| Formula | Space group | Theory | Stiffness matrix element C33 [GPa] |
|---|---|---|---|
| Nb-V-W compound NbV₈W₃ | P3m1 | ML-r2SCAN meta-GGA | 354 |
| cobalt silver arsenide (Co₆AgAs₄) | P-6m2 | ML-r2SCAN meta-GGA | 253 |
| Zr₃Si₂Ni | P4/mmm | ML-r2SCAN meta-GGA | 223 |
| scandium iron ruthenium phosphide (ScFeRuP₂) | I-4m2 | ML-r2SCAN meta-GGA | 318 |
| Ti3Mg2RuIn2Zn | Amm2 | ML-r2SCAN meta-GGA | 154 |
| rubidium nickel ruthenium oxide (Rb₃NiRu₂O₉) | P6₃/mmc | ML-r²SCAN+U | 119 |
| MgHg2BeSe4 | I-42m | ML-r²SCAN+rVV10 | 75 |
| Ca2Zn3Ga | C2/m | ML-r2SCAN meta-GGA | 90 |